| crystal | space group | theory | formation energy [eV per atom] |
|---|---|---|---|
| scandium copper silicide Sc₂Cu₅Si₃ | No. 36 | ML-r2SCAN meta-GGA | -0.4 |
| Ni₃SbTe₂ | No. 44 | ML-r2SCAN+rVV10 | -0.2 |
| LaSi₄RuPt₂ | No. 64 | ML-r2SCAN meta-GGA | -0.9 |
| calcium copper germanide Ca₃Cu₇Ge₄ | No. 44 | ML-r2SCAN meta-GGA | -0.3 |